Output of a DFT surrogate for possibly hypothetical materials (not first-principles results).

Calculations on the Te self-interstitial (Te_i) in Sc2TeS2 (#71) with ML-HSE06 (remark: further charges may be stable) yield an acceptor ionization energy (0/−) of 1.65 eV.
With ML-HSE06, we obtain for Al on Y's site in Ba2Y(CO3)2F3 (Pbcn) (remark: further charges may be stable) an acceptor ionization energy (0/−) of 6.09 eV.
With ML-HSE06, we obtain for In vacancy in InGeO4 (C2/m) (remark: further charges may be stable) an acceptor ionization energy (0/−) of 1.61 eV.
Calculations on a Ca-on-Sb antisite (CaSb) in Ca2SbN3 (#36) with ML-r2SCAN with HSE06 band edges (remark: further charges may be stable) yield an acceptor ionization energy (0/−) of 1.36 eV.
Calculations on a Se-on-Sb antisite (SeSb) in AlSbSe3 (#62) with ML-DD-RSH-CAM (remark: further charges may be stable) yield an acceptor ionization energy (0/−) of 0.89 eV.
With ML-r2SCAN+rVV10 with HSE06 band edges, we obtain for a vacancy on the Cs sublattice (VCs) in CoCrTl3Cs3Te8 (#1) (remark: further charges may be stable) an acceptor ionization energy (0/−) of 0.16 eV.
With ML-HSE06, we obtain for a Zr-on-Y substitution (ZrY) in YPO4 (#141) (remark: further charges may be stable) an acceptor ionization energy (0/−) of 7.57 eV.
With ML-r2SCAN with HSE06 band edges, we obtain for a vacancy on the Br sublattice (VBr) in BaK2Br4 (#65) (remark: further charges may be stable) an acceptor ionization energy (0/−) of 5.25 eV.
Calculations on Mg on Mn's site in ScMnO2 (P63/mmc) with ML-HSE06 (remark: further charges may be stable) yield an acceptor ionization energy (0/−) of 2.04 eV.
With ML-r2SCAN with HSE06 band edges, we obtain for Cu vacancy in LaCuOSe (P4/nmm) (remark: further charges may be stable) an acceptor ionization energy (0/−) of 0.02 eV.
With ML-DD-RSH-CAM, we obtain for Li on Zn's site in ZnIn2O4 (Fd-3m) (remark: further charges may be stable) an acceptor ionization energy (0/−) of 1.49 eV.
Calculations on O on Zn's site in Cs3Rb3Zn3SiSn2 (Cm) with ML-r2SCAN with HSE06 band edges (remark: further charges may be stable) yield an acceptor ionization energy (0/−) of 0.64 eV.
Calculations on a C-on-O substitution (CO) in Mo6Bi2O21 (#2) with ML-r2SCAN+rVV10 with HSE06 band edges (remark: further charges may be stable) yield an acceptor ionization energy (0/−) of 2.62 eV.
With ML-r2SCAN with HSE06 band edges, we obtain for a C-on-As substitution (CAs) in SnZn2SiAs4 (#82) (remark: further charges may be stable) an acceptor ionization energy (0/−) of 0.01 eV.
With ML-HSE06, we obtain for a H interstitial (H_i) in ScCuS2 (#166) (remark: further charges may be stable) an acceptor ionization energy (0/−) of 1.31 eV.
With ML-r2SCAN with HSE06 band edges, we obtain for the Ga self-interstitial (Ga_i) in Ga3B5O12 (#147) (remark: further charges may be stable) an acceptor ionization energy (0/−) of 5.50 eV.
With ML-r2SCAN with HSE06 band edges, we obtain for a Fe-on-Sr substitution (FeSr) in SnSrTeO6 (#149) (remark: further charges may be stable) an acceptor ionization energy (0/−) of 4.38 eV.
With ML-r2SCAN with HSE06 band edges, we obtain for a Hf-on-Al substitution (HfAl) in Al2O3 (#167) (remark: further charges may be stable) an acceptor ionization energy (0/−) of 7.62 eV.
Calculations on an O-on-F substitution (OF) in TcRbF5 (#15) with ML-r2SCAN with HSE06 band edges (remark: further charges may be stable) yield an acceptor ionization energy (0/−) of 2.57 eV.
With ML-HSE06, we obtain for a Mg-on-Al substitution (MgAl) in Al5Bi3O12 (#230) (remark: further charges may be stable) an acceptor ionization energy (0/−) of 0.30 eV.
With ML-DD-RSH-CAM, we obtain for interstitial O in BaSO4 (Pnma) (remark: further charges may be stable) an acceptor ionization energy (0/−) of 5.13 eV.
Calculations on Sr on Se's site in CdSrSe2 (Pmc21) with ML-r2SCAN with HSE06 band edges (remark: further charges may be stable) yield an acceptor ionization energy (0/−) of 2.25 eV.
Calculations on interstitial In in KIn3F10 (Fm-3m) with ML-r2SCAN with HSE06 band edges (remark: further charges may be stable) yield an acceptor ionization energy (0/−) of 6.11 eV.
With ML-HSE06, we obtain for a K-on-Ba substitution (KBa) in SnBa2NF3 (#65) (remark: further charges may be stable) an acceptor ionization energy (0/−) of 0.16 eV.